We used a machine-learned model to estimate what the named method would give for every value below; these are not calculations or measurements. Some random noise has been added.

Next is substitutional Se with Li on the Ge sublattice as its nearest neighbour in germanium, where ML-predicted HSE06 puts the neutral-state binding energy at about 2.7 eV.
Using ML-predicted HSE06, we find that the pairing energy (isolated neutral defects minus neutral pair, positive if bound) for an extra Ti atom between lattice sites directly beside a substitutional S atom in Si is about 0.8 eV.
Using ML-predicted HSE06, we find that the incremental interstitial binding energy for interstitial Na added to the dopant-decorated vacancy Ga4V in Si (Fd-3m) (remark: all defects neutral) is 1.86 eV.
Applied to a complex of one vacancy and one Te on adjoining lattice sites in silicon with one Al atom in an interstitial position attached (remark: all defects neutral), ML-predicted HSE06 gives the interstitial trapping energy as 5.38 eV.
Question: For the Sn2BV complex in germanium (remark: all defects neutral), what is the total cluster binding energy in ML-predicted HSE06? Answer: 1.3 eV.
The binding energy of the added interstitial obtained with ML-predicted HSE06 for interstitial F trapped by a vacancy with one Bi on neighbouring lattice sites in Si (Fd-3m) (remark: all defects neutral) is about 2.5 eV.
In the case of the nearest-neighbour pair of a single Au interstitial and the H-on-Si substitution in SiGe (F-43m), the binding energy (neutral pair relative to its separate neutral parts, positive if bound) from ML-predicted HSE06 is 2.8 eV.
For the pairing energy (isolated neutral defects minus neutral pair, positive if bound) of one S atom in place of a host Si atom immediately neighbouring Se on the Si sublattice in SiGe, ordered as zinc blende (the real alloy is random), ML-predicted HSE06 yields 0.7 eV.
Modelling the first-neighbour pair formed by an extra Mo atom between lattice sites and the C interstitial in germanium (remark: all defects neutral) with ML-predicted HSE06, one finds that the defect-pair binding energy is about 1.9 eV.
The value we adopt for the ML-predicted HSE06 complex binding energy (sum of the two neutral formation energies minus that of the neutral pair) of a pair of adjacent defects in SiGe, ordered as zinc blende (the real alloy is random) comprising interstitial Ta and F on the Ge sublattice is 3.01 eV.
Entry for the Sn_Ge substitutional defect and one Nb atom in an interstitial position in adjacent positions in the germanium lattice: ML-predicted HSE06 pairing energy (isolated neutral defects minus neutral pair, positive if bound) = 0.10 eV.
For the Ca-on-Si substitution next to the N-on-Si substitution in Si, we find the ML-predicted HSE06 binding energy (separated minus paired, all defects neutral) to be 3.2 eV.
When the vacancy-centred Be4V cluster in silicon after capturing the Nb_i defect is treated with ML-predicted HSE06, the capture energy (drop in energy on adding one neutral interstitial to the neutral cluster) is 2.23 eV.
The value we adopt for the ML-predicted HSE06 pair dissociation energy (energy needed to split the neutral pair into isolated neutral defects) of the 1NN complex of the Fe-on-Si substitution with a single Ru atom replacing Si in silicon is 1.2 eV.
Q: What is the ML-predicted HSE06 incremental binding energy (separate cluster and interstitial minus the combined complex, all neutral) for H at an interstitial site added to a vacancy whose nearest neighbours include one Ga in silicon? A: 2.5 eV.
